Crystal, Symmetry, Case, Functional, Remark, Result
Au4GaSb, "C2/m, no. 12", -, ML-r²SCAN, -, formation energy 0.0 eV per atom
Er2Al3N5, "Pmn2_1, no. 31", -, ML-r²SCAN, -, shear modulus 96 GPa
non-crystalline La0.57Al0.28Zr0.15O1.575, -, -, ML-r²SCAN with HSE06's shift, a learned potential made the glass; this method failed a lab check, estimated Tauc gap 5.4 eV
TlFeF4, "P2_1/m, no. 11", -, ML-r²SCAN+U, without LO-TO splitting, highest zone-center phonon frequency 563 cm⁻¹
SbSeCl, P3m1, -, ML-r²SCAN and r²SCAN+rVV10, -, static dielectric constant 48
AgScTe2, "P-3m1, no. 164", at a temperature of 300 K, ML-r²SCAN+rVV10, -, isotopically pure lattice thermal conductivity 1.1 W/(m K)
RbScPb, P4/nmm, -, ML-r²SCAN, -, shear modulus 11 GPa
O-terminated diamond(111) covered by YIn3, -, -, ML-r²SCAN, -, interface energy -4.4 J/m²
Ti7B2, "Cmmm, no. 65", -, ML-r²SCAN, -, formation energy -0.3 eV per atom
(001)-oriented Mn6V3Re2Ru surface, "C2/m, no. 12", -, ML-r²SCAN, -, work function 4.1 eV
C5H12Br3Cu2N, "P-1, no. 2", -, ML-r²SCAN+rVV10, -, mean electron effective mass 0.8 electron masses
CdV/a-ZrO2 stack, -, -, ML-r²SCAN, a learned potential made the glass, unrelaxed work of separation 1.0 J/m²
(101)-oriented CrSF surface, "I4_1/a, no. 88", -, ML-r²SCAN+rVV10, -, ionization potential 6.2 eV
Tl2UO4, Cmce, (201) surface, ML-r²SCAN, -, surface energy 0.3 J/m²
Mg2CdTe3, "Cmc2_1, no. 36", Li incorporated on the Mg sublattice (LiMg), "an ML model of the study of a defect (r²SCAN+rVV10, against HSE06's band edges)", further charges may be stable, "defect's formation energy in mid-gap, under the growth that favours it 0.1 eV"
In0.1875Ga0.8125P/Zn0.6875Mg0.3125S0.875Se0.125 on ZnSe(001), -, -, ML-HSE06 + spin-orbit coupling, this method failed a lab check, electron barrier from the first layer into the second 0.1 eV